ML-PBEsol gives the tetragonal Ca$_{5}$Sc$_{3}$ (1 0 1) surface [I4/mcm] a surface formation energy of 0.67 J/m^2.
ML-r²SCAN+rVV10 gives trigonal PbTi$_{2}$O$_{6}$ [P$\bar{3}$1m] a shear modulus G of 87 GPa.
ML-r²SCAN with HSE06 band edges gives $\mathrm{Vac_{Se}}$ in trigonal Ba$_{3}$SeS$_{2}$ [P$\bar{3}$m1] (in the growth limit that most favours this defect) (remark: further charges may be stable) an E$_{form}$ (E$_{F}$ at midgap) of -1.36 eV.
ML-r²SCAN gives S and Se on each other's sites in Be2SeS [R-3m] (charge: 0) a site-exchange energy for two neighboring atoms of -0.33 eV.
ML-r²SCAN+rVV10 with HSE06 band edges predicts that nickel(001) on top of yttrium disilicate (111) has an electron barrier height of 2.42 eV.
ML-r²SCAN+rVV10 with HSE06 band edges gives the CaF2-type nickel disilicide (111)/trirutile magnesium antimonate (001) interface (remark: this method failed a lab check) an electron barrier height of 0.26 eV.
an ML model of a dielectric-dependent hybrid + SOC predicts that NaTa0.25Nb0.75O3/Na0.5Ag0.5TaO3 on AgTaO3(001) (remark: this method failed a lab check) has a band offset CBM(Na$_{0.5}$Ag$_{0.5}$TaO$_{3}$) − CBM(NaTa$_{0.25}$Nb$_{0.75}$O$_{3}$) of 0.49 eV.
ML-r²SCAN+U gives the orthorhombic CrCl$_{2}$ (1 1 0) surface [Pnnm] (from the bulk band edges) a valence band maximum below the vacuum level of 6.37 eV.
ML-PBEsol + SOC gives rhombohedral YBe$_{4}$TlRu [R$\bar{3}$m] a bulk resistivity at room temperature of 35.2 μΩ-cm.
ML-r²SCAN gives trigonal BaTiAl$_{2}$SO$_{7}$ [P3] (remark: without LO-TO splitting) an ω$_{max}$(Γ) of 1010 1/cm.
ML-RPBE gives the orthorhombic SrFe$_{2}$Sn$_{2}$ (0 1 2) surface [Pmmn] a C adsorption energy (RPBE) of 2.65 eV.
ML-r²SCAN+rVV10 predicts that TaReTe$_{4}$ (2L) (remark: this method failed a lab check) has a separation work of 0.347 J/m^2.
ML-r²SCAN gives orthorhombic Pd$_{3}$Bi$_{2}$Sb [Cmcm] a shear modulus G of 26.1 GPa.
ML-r²SCAN predicts that monoclinic NaSb$_{3}$O$_{8}$ [P2] has an ion-clamped dielectric constant (r²SCAN) of 3.83.
ML-r²SCAN+rVV10 predicts that monoclinic RbNaBeTl$_{4}$Cl$_{8}$ [C2/c] has a m$_{h}$* of 2.08 m_e.
ML-r²SCAN gives the triclinic Mg$_{4}$FeO$_{5}$ (1 0 $\bar{2}$) surface [P$\bar{1}$] a surface formation energy of 0.98 J/m^2.
ML-r²SCAN+rVV10 predicts that Ra3As2S8 [P-3m1] has a formation enthalpy of -1.30 eV atom⁻¹.
ML-r²SCAN and HSE06 gives Ag(OH)F [P212121] an ε$_{s}$ of 8.8.
ML-r²SCAN predicts that amorphous Ti$_{62}$Al$_{29}$B$_{9}$ alloy (at.%) (remark: a learned potential made the glass) has an energy of formation of -0.20 eV atom⁻¹.
ML-HSE06 gives triclinic PbLaSn$_{2}$GeP$_{3}$S$_{12}$ [P1] a predicted bandgap of 2.73 eV.
ML-HSE06 + SOC gives the interface of In$_{0.5625}$Al$_{0.4375}$As$_{0.75}$P$_{0.25}$ with InGaP (In content 93.75%) grown on InAs(001) (remark: this method failed a lab check) a band offset CBM(In$_{0.9375}$Ga$_{0.0625}$P) − CBM(In$_{0.5625}$Al$_{0.4375}$As$_{0.75}$P$_{0.25}$) of -0.19 eV.
ML-r²SCAN+rVV10 gives a-Ga$_{15}$Ge$_{23}$As$_{16}$Se$_{46}$ (at.%) (remark: a learned potential made the glass) an elastic modulus of 32.3 GPa.
ML-r²SCAN gives HfNiGe3 [Cmmm] a bare plasma frequency ω$_{pl}$ of 3.53 eV.
an ML model of a dielectric-dependent hybrid + SOC gives β-Al1.25In0.25Ga0.5O3/β-Al0.75In0.25GaO3 on β-Al0.5Ga1.5O3(001) (remark: this method failed a lab check) a band offset VBM(β-Al$_{1.25}$In$_{0.25}$Ga$_{0.5}$O$_{3}$) − VBM(β-Al$_{0.75}$In$_{0.25}$GaO$_{3}$) of -0.19 eV.